Task: estimate the ML-DFT-r2SCAN result for the point defect V(O)^× in Cd2CaRb2O4 in No. 12 (O-rich limit).
Answer: formation energy 3.1 eV

Q: What does ML-DFT-r2SCAN give for Ta4Zr3Cu in Pmm2?
A: The bulk modulus is 144 GPa.

Q: What does ML-r²SCAN+rVV10 give for CsTmSiS4 in P212121?
A: The mean electron effective mass is 1.5 m_e.

Task: estimate the ML-r²SCAN+rVV10 result for the (11-20) surface plane of Hf4CaS8 in No. 162.
Answer: work function 4.4 eV

Task: estimate the ML-r²SCAN+rVV10 with HSE06 band edges result for the point defect Ba(Cs) in NaCsS in No. 139 (in the growth regime where the defect forms most readily) (remark: further charges may be stable).
Answer: formation energy with Fermi level in mid gap -0.3 eV

Task: estimate the ML-r²SCAN+rVV10 result for (SiO2)0.571(HfO2)0.238(B2O3)0.107(Y2O3)0.083 glass (remark: a learned potential made the glass).
Answer: formation energy -3.2 eV/atom

Task: estimate the ML-DFT-r2SCAN result for the (001) surface of Hf5Zr8Sc6In3Au2 in Cmm2.
Answer: adsorption energy of NH3 by r2SCAN -1.4 eV

Task: estimate the ML-r²SCAN with HSE06 band edges result for the point defect Mg(Ga) in GaHgAsS in No. 160 (remark: further charges may be stable).
Answer: transition level above valence band (0/-1) 0.0 eV

Q: What does ML-DFT-r2SCAN give for HfPd on amorphous HfSiO4 (remark: a learned potential made the glass)?
A: The unrelaxed work of separation is 2.2 J/m².

Q: What does ML-r²SCAN with hybrid band edges give for a-BLaO3 on a 1L WS2 substrate (remark: a learned potential made the glass; this method failed a lab check)?
A: The electron barrier is 3.3 eV.

Q: What does ML-DFT-r2SCAN give for In4CoCa in No. 63?
A: The shear modulus is 31 GPa.

Task: estimate the ML-DFT-r2SCAN result for a neutral Cu vacancy in Cu2Ge in P-62m (Cu-rich).
Answer: formation energy -0.2 eV

Task: estimate the ML-r²SCAN+rVV10 result for the 1T-Nb2CSe2 homobilayer (remark: this method failed a lab check).
Answer: work of separation 0.39 J/m²

Task: estimate the ML-DFT-HSE06 result for SnTiMgHf3O11 in No. 4.
Answer: electronic permittivity 4.2

Q: What does ML-DFT-r2SCAN give for the (332) surface of Ti4PtCu in I422?
A: The work function is 4.0 eV.

Task: estimate the ML-DFT-r2SCAN result for the (10-10) surface plane of Nb2BiO6 in No. 146.
Answer: work function 3.9 eV

Q: What does ML-r²SCAN+U give for the Pr–Cu antisite pair in praseodymium cuprate (Pr2CuO4) in I4/mmm, no. 139 (charge: 0)?
A: The energy to exchange two nearby atoms is 3.2 eV.

Q: What does ML-DFT-r2SCAN give for the (010) surface of AcAl2N3 in Cmc21?
A: The ionization energy is 3.4 eV.

Task: estimate the ML-DFT-r2SCAN result for the point defect V(O)^× in MoCaO3 in No. 14 (O-rich limit).
Answer: formation energy 5.3 eV

Q: What does an ML model of a dielectric-dependent hybrid + spin-orbit coupling give for a Bi0.5La0.5ScO3/KNb0.25Ta0.75O3 heterostructure, (001) orientation, at the in-plane lattice constant of SrSnO3 (remark: this method failed a lab check)?
A: The hole barrier from the first layer into the second is 0.8 eV.

Task: estimate the ML-r²SCAN+rVV10 result for Be8H22N2S7 in P21.
Answer: mean electron effective mass 1.3 m_e

Q: What does an ML model of the study of adsorption in HSE06+D4 (starting from r²SCAN's structures) give for the (100) surface plane of Y2Se3 in No. 227?
A: The adsorption energy of S by HSE06+D4 is 0.0 eV.

Q: What does ML-DFT-HSE06 give for Hf2YNaTe2O12 in No. 147?
A: The predicted band gap is 4.9 eV.

Q: What does ML-DFT-r2SCAN give for CuIrSiS4 in Imma (at 300 K)?
A: The isotopically pure lattice thermal conductivity is 16 W/(m K).